Surrogate-model predictions

ML-r2SCAN+rVV10 run on rhombohedral BaTiO₃(112̄0)/perovskite YScO₃(001) junction finished: separation work = 2.72 J/m^2
ML-r2SCAN+rVV10 run on R-3m Sr2NBr(10-14) on Pm-3m CsAu(110) finished: separation work = 0.47 J/m^2
ML-r2SCAN+rVV10 run on rock-salt ThSe(100)/monoclinic CoGe(001) junction finished: separation work = 2.84 J/m^2
ML-r2SCAN+rVV10 run on P63/mmc Ti2AlC(0001) on P212121 Ag2GeO3(010) (remark: this method failed a lab check: work of separation) finished: separation work = 5.24 J/m^2
ML-r2SCAN+rVV10 run on A15 Nb₃Au(110)/cubic LuRh₂(110) junction finished: separation work = 5.45 J/m^2
ML-r2SCAN+rVV10 run on orthorhombic perovskite NaMgF₃(001)/tetragonal CdZnTe₂(100) [zincblende (110)] junction finished: separation work = 0.29 J/m^2
ML-r2SCAN+rVV10 run on rhombohedral Bi₂Te₂Se(0001)/zinc-blende ZnTe(111)B junction finished: separation work = 0.28 J/m^2
ML-r2SCAN+rVV10 run on Zn(0001) deposited on Nb₂C(0001) (remark: this method has passed no lab check, and failed one on pairs that react) finished: ideal work of separation (W_sep) = 3.39 J/m^2
ML-r2SCAN+rVV10 run on hexagonal Si₃N₄(101̄0)/orthorhombic Au₂O₃(110) junction finished: separation work = 2.83 J/m^2
ML-r2SCAN+rVV10 run on tetragonal K₂PtCl₄(001)/orthorhombic Ba₂ZnSb₂(010) junction finished: separation work = 0.42 J/m^2
ML-r2SCAN+rVV10 run on cubic LaSn₃(100)/hexagonal Pt₂Ge(101̄1) junction finished: separation work = 2.7 J/m^2
ML-r2SCAN+rVV10 run on tetragonal HfH₂(112)/rock-salt NdSb(100) junction finished: separation work = 1.49 J/m^2
ML-r2SCAN+rVV10 run on P63cm YInO3(10-10) on Cmcm CaPtO3(011) finished: separation work = 1.46 J/m^2
ML-r2SCAN+rVV10 run on cubic CuBr(110)/cubic ZnGa₂O₄(100) junction finished: separation work = 1.08 J/m^2
ML-r2SCAN+rVV10 run on Be(0001) on La-ended La2SiO5(010) (X1 oxyorthosilicate structure) (remark: this method failed a lab check: a work of adhesion's change between two substrates) finished: ideal work of separation (W_sep) = 0.89 J/m^2
ML-r2SCAN+rVV10 run on cubic LaPd₃(111)/tetragonal MnAl(001) junction finished: separation work = 2.83 J/m^2
ML-r2SCAN+rVV10 run on Im-3m W(110) on Pnma PbCl2(001) (remark: this method failed a lab check: work of separation) finished: separation work = 0.93 J/m^2
ML-r2SCAN+rVV10 run on I4/mcm Ta2Ni(110) on P42/mbc SeO2(100) (remark: this method failed a lab check: work of separation) finished: separation work = 6.52 J/m^2
ML-r2SCAN+rVV10 run on TaN(101̄0) [P6̄m2]/trigonal Ta₂C(101̄0) junction finished: separation work = 3.93 J/m^2
ML-r2SCAN+rVV10 run on tetragonal Cu₂CdSnS₄(001)/cubic Cu₃TaSe₄(110) junction finished: separation work = 0.5 J/m^2
ML-r2SCAN+rVV10 run on β-Zr₂N₂S(0001)/cubic Li₂S(111) junction finished: separation work = 0.36 J/m^2
ML-r2SCAN+rVV10 run on cubic La(110)/tetragonal NbP(101) junction finished: separation work = 3.2 J/m^2
ML-r2SCAN+rVV10 run on tetragonal Zr₂Si(211)/β-W(110) junction finished: separation work = 4.3 J/m^2
ML-r2SCAN+rVV10 run on L21 Co₂MnAl(110)/orthorhombic Ca₃GeO(121) junction (remark: this method failed a lab check: work of separation) finished: separation work = 1.57 J/m^2
ML-r2SCAN+rVV10 run on Pmc21 ScAlN2(100) [wurtzite (11-20)] on P-3m1 CaMg2Bi2(10-11) finished: separation work = 0.97 J/m^2
ML-r2SCAN+rVV10 run on tetragonal ZnF₂(100)/tetragonal AlGaAs₂(112) [zincblende (110)] junction finished: separation work = 1.17 J/m^2
ML-r2SCAN+rVV10 run on CuAu(101) on AlF3(01−12) (rhombohedral trifluoride structure) (remark: this method failed a lab check: a work of adhesion's change between two substrates) finished: ideal work of separation (W_sep) = 0.45 J/m^2
ML-r2SCAN+rVV10 run on fcc Pt(110)/orthorhombic PtF₄(110) junction (remark: this method failed a lab check: work of separation) finished: separation work = 1.48 J/m^2
ML-r2SCAN+rVV10 run on hexagonal Ni₃N(112̄1)/tetragonal HfO₂(100) junction (remark: this method failed a lab check: work of separation) finished: separation work = 1.58 J/m^2
ML-r2SCAN+rVV10 run on Pm-3m AuZn(111) on R-3m HgIn(10-14) finished: separation work = 1.72 J/m^2
ML-r2SCAN+rVV10 run on α-Bi₂Ti₄O₁₁(100)/tetragonal K₂HgO₂(001) junction finished: separation work = 0.36 J/m^2
ML-r2SCAN+rVV10 run on Pnma SrRuO3(010) on Cc Cu2SnS3(010) (remark: this method failed a lab check: work of separation) finished: separation work = 1.15 J/m^2